Estimates, from a fitted model

For each compound: ML-estimated band gap [eV]; ML-estimated Hill shear modulus [gigapascals]; ML-estimated H_V [HV]; ML-estimated formation enthalpy [eV/atom]; ML-estimated incompressibility [GPa]
Sm<sub>0.2</sub>Y<sub>0.8</sub>Zn<sub>3</sub>P<sub>3</sub>: 0.72, 46.2, 490, -0.75, 74
Zr0.96Ti0.04O2: 4.76, 93, 1097, -3.77, 176
Cd<sub>0.1</sub>Zn<sub>0.9</sub>SiP<sub>2</sub>: 2.17, 53, 1147, -0.40, 94
SrLuAgO<sub>3</sub> (Cmcm): 3.47, 45.6, 558, -2.68, 105
W<sub>2</sub>Br<sub>3</sub>O<sub>2</sub>F<sub>11</sub>: 3.08, 8.6, 170, -1.82, 14.7
CrGaS<sub>3</sub>: 1.85, 26.7, 392, -0.92, 44.2
Sn<sub>2</sub>Hg<sub>3</sub>H<sub>2</sub>S<sub>8</sub>: 2.15, 11.8, 129, -0.29, 24.4
CrGeS<sub>4</sub>: 1.50, 23.3, 355, -0.61, 31.5
KCa<sub>2</sub>Nb<sub>2.82</sub>Ta<sub>0.18</sub>O<sub>10</sub> (P2<sub>1</sub>/m): 3.53, 53, 603, -3.03, 94
Ga<sub>0.1</sub>In<sub>0.9</sub>Sb: 0.24, 22.7, 277, -0.15, 48.0
YRbTe<sub>3</sub>O<sub>8</sub>: 3.51, 20.6, 332, -1.86, 36.0
Al<sub>0.92</sub>In<sub>0.08</sub>P: 2.47, 45.6, 699, -0.75, 87
Sr2ZnBr2O2: 3.55, 27.4, 252, -2.52, 49.9
Mg<sub>3</sub>YCdS<sub>6</sub>: 2.99, 27.4, 289, -1.64, 63
C<sub>4</sub>H<sub>19</sub>Ag<sub>19</sub>Co<sub>7</sub>N<sub>4</sub>Se<sub>19</sub>: 1.57, 12.8, 177, -0.08, 34.0
Ge<sub>2</sub>SO: 1.86, 21.3, 223, -0.81, 32.5